Rough figures, taken from calculations and perturbed at random.

In approximate HSE06 hybrid DFT, the top of the highest hop in which the guest moves associated with vacancy-mediated As diffusion on the N sublattice in boron nitride (P6_3/mmc, hexagonal, hexagonal, +1 charge state) is 3.8 eV.
The approximate r2SCAN meta-GGA value of the top of the highest hop in which the guest moves for vacancy-mediated Se diffusion on the As sublattice in aluminum arsenide (F-43m, cubic, zinc-blende, +2 charge state) (remark: The guest and the vacancy have formal charges of one sign, so they may repel, and be kept together only by the definition) is 1.9 eV.
When vacancy-mediated Mo diffusion on the Co sublattice in cobalt (P6_3/mmc, hexagonal, hcp) is treated with approximate r2SCAN meta-GGA, the top of the highest hop in which the guest moves is about 0.2 eV.
In approximate HSE06 hybrid DFT, the top of the highest hop in which the guest moves associated with vacancy-mediated In diffusion on the Ga sublattice in gallium oxide (C2/m, monoclinic, β-phase, -3 charge state) (remark: The r2SCAN search in the smaller supercell gave a path whose top lies 0.4 eV above this path's highest saddle in that same cell) is about 1.54 eV.
In the case of vacancy-mediated Li diffusion on the Be sublattice in beryllium oxide (P6_3mc, hexagonal, wurtzite, -3 charge state) (remark: The guest and the vacancy have formal charges of one sign, so they may repel, and be kept together only by the definition), the top of the highest hop in which the guest moves from approximate r2SCAN meta-GGA is about 0.75 eV.
As for vacancy-mediated Ti diffusion on the Ga sublattice in gallium oxide (C2/m, monoclinic, β-phase, -2 charge state), the top of the highest hop in which the guest moves with approximate r2SCAN meta-GGA comes out at 2.2 eV.
The approximate r2SCAN meta-GGA prediction for the top of the highest hop in which the guest moves of vacancy-mediated N diffusion on the S sublattice in zinc sulfide (F-43m, cubic, zinc-blende, +1 charge state) is about 2.79 eV.
The entry for vacancy-mediated Si diffusion on the Cd sublattice in cadmium telluride (F-43m, cubic, zinc-blende, neutral) records the approximate r2SCAN meta-GGA top of the highest hop in which the guest moves as about 1.75 eV.
In the approximate r2SCAN meta-GGA description of F migration by the vacancy mechanism in SnO2 (P42/mnm, rutile, on O's site, paired with a vacancy of O, charge +3) (remark: The guest and the vacancy have formal charges of one sign, so they may repel, and be kept together only by the definition), the top of the highest hop in which the guest moves is 0.73 eV.
We consider vacancy-mediated Si diffusion on the Ga sublattice in gallium arsenide (F-43m, cubic, zinc-blende, -2 charge state), for which the approximate r2SCAN meta-GGA top of the highest hop in which the guest moves is about 2.87 eV.
The value we adopt for the approximate r2SCAN meta-GGA top of the highest hop in which the guest moves of vacancy-mediated Ge diffusion on the Mo sublattice in molybdenum (Im-3m, cubic, bcc) is 0.36 eV.
Next is vacancy-mediated Ti diffusion on the In sublattice in indium oxide (Ia-3, cubic, bixbyite, -2 charge state) (remark: The lowest form's or the saddle's largest moves, in the smaller cell and then in HSE06, add up to over 0.8 Å, so HSE06's value is less sure), where approximate HSE06 hybrid DFT puts the top of the highest hop in which the guest moves at 2.3 eV.
Approximate r2SCAN meta-GGA | vacancy-mediated Ga diffusion on the Ta sublattice in tantalum carbide (Fm-3m, cubic, rock-salt) (remark: The lowest form has the vacancy as far from the guest as the definition allows, so they may repel, and be kept together only by the definition) | top of the highest hop in which the guest moves | about 0.88 eV
Evaluating the top of the highest hop in which the guest moves for vacancy-mediated Si diffusion on the Ge sublattice in germanium dioxide (P4_2/mnm, tetragonal, rutile, -4 charge state) with approximate HSE06 hybrid DFT gives 1.4 eV.
According to approximate r2SCAN meta-GGA, the top of the highest hop in which the guest moves for C migration by the vacancy mechanism in Al2O3 (R-3c, corundum, on O's site, paired with a vacancy of O, charge -2) (remark: At the highest saddle the closed shell isn't the lowest electronic state) equals 3.49 eV.
If approximate r2SCAN meta-GGA is used for vacancy-mediated Mn diffusion on the Ta sublattice in tantalum (Im-3m, cubic, bcc), the resulting top of the highest hop in which the guest moves is about 0.92 eV.
